Estimates from a network trained on simulations for real and hypothetical materials:

When monoclinic Li6SnBi5Sb3 (space group C2/m) is calculated with ML-r2SCAN+rVV10, the predicted band gap E_g is 0.00 eV.
We ran ML-r2SCAN+U on LaY3Cr4O12 (space group P-1) and found that its predicted band gap E_g is 2.87 eV.
We ran ML-r²SCAN on monoclinic PdGaAl2 (space group P2_1/m) and found that its predicted band gap E_g is 0.00 eV.
When tetragonal Li2UGeO6 (space group P4_2/m) is calculated with ML-r²SCAN, the predicted band gap E_g is 2.55 eV.
When Si7RuO8F12 (space group Cc) is calculated with ML-r2SCAN+U, the predicted band gap E_g is 2.27 eV.
We ran ML-r2SCAN+rVV10 on triclinic KNaSi2O5 (space group P-1) and found that its predicted band gap E_g is 5.15 eV.
When hexagonal Y3Hf6W4N9 (space group P6_3/mmc) is calculated with ML-r²SCAN, the predicted band gap E_g is 0.00 eV.
We ran ML-r²SCAN on orthorhombic STeO4(IO3)2 (space group P2_12_12_1) and found that its predicted band gap E_g is 2.80 eV.
We ran ML-r2SCAN+rVV10 on Na2AgSbCl6 (space group R3) and found that its predicted band gap E_g is 2.91 eV.
We ran ML-r²SCAN on tetragonal Al10Co3Ir4Pd12 (space group I4mm) and found that its predicted band gap E_g is 0.00 eV.
We ran ML-r2SCAN+rVV10 on triclinic copper(II) orthovanadate (space group P-1) and found that its predicted band gap E_g is 1.08 eV.
When MgZn2BeS4 (space group P42/nmc) is calculated with ML-r2SCAN+rVV10, the predicted band gap E_g is 3.44 eV.
When orthorhombic Zn3OsRh2 (space group Cmmm) is calculated with ML-r²SCAN, the predicted band gap E_g is 0.00 eV.
We ran ML-r²SCAN on cubic Mg4Pd3Cu (space group Im-3m) and found that its predicted band gap E_g is 0.00 eV.
When orthorhombic GeTi24Al7 (space group Imm2) is calculated with ML-r²SCAN, the predicted band gap E_g is 0.00 eV.
When tetragonal Te2Se2O3 (space group I4mm) is calculated with ML-r2SCAN+rVV10, the predicted band gap E_g is 0.18 eV.
We ran ML-r²SCAN on orthorhombic Mo4Ni3Cu (space group Cmcm) and found that its predicted band gap E_g is 0.00 eV.
When BaScAgS3 (space group P21/m) is calculated with ML-r2SCAN+rVV10, the predicted band gap E_g is 1.04 eV.
We ran ML-r²SCAN on monoclinic Rb2Cd3F8 (space group C2/m) and found that its predicted band gap E_g is 4.44 eV.
When tetragonal Ir2Al3 (space group I4/mmm) is calculated with ML-r²SCAN, the predicted band gap E_g is 0.00 eV.
We ran ML-r2SCAN+rVV10 on monoclinic Ag2RhSiSe5 (space group C2/m) and found that its predicted band gap E_g is 0.00 eV.
When rhombohedral CdGa4Bi4S (space group R3m) is calculated with ML-r²SCAN, the predicted band gap E_g is 0.00 eV.
We ran ML-r²SCAN on La3Y10Al2Ag5Ru3 (space group I4/mmm) and found that its predicted band gap E_g is 0.00 eV.
When La3PS2 (space group Immm) is calculated with ML-r2SCAN+rVV10, the predicted band gap E_g is 0.00 eV.
When orthorhombic YPd4AuHg (space group Cmmm) is calculated with ML-r²SCAN, the predicted band gap E_g is 0.00 eV.
When trigonal La3Zr3Bi3Te7 (space group P-3m1) is calculated with ML-r²SCAN, the predicted band gap E_g is 0.00 eV.
When monoclinic NbSi31 (space group Cm) is calculated with ML-r²SCAN, the predicted band gap E_g is 0.21 eV.
We ran ML-r2SCAN+rVV10 on triclinic Eu3Si5Ni2Ag10Se20 (space group P1) and found that its predicted band gap E_g is 0.04 eV.
We ran ML-r²SCAN on orthorhombic CsRb2CdF5 (space group Immm) and found that its predicted band gap E_g is 4.95 eV.
When rhombohedral SnPbS2 (space group R-3m) is calculated with ML-r²SCAN, the predicted band gap E_g is 0.15 eV.
We ran ML-r2SCAN+rVV10 on monoclinic Cs6Sn2PbSe9 (space group P2_1) and found that its predicted band gap E_g is 1.53 eV.
We ran ML-r2SCAN+U on monoclinic ZnFe9O13 (space group P2_1/m) and found that its predicted band gap E_g is 0.54 eV.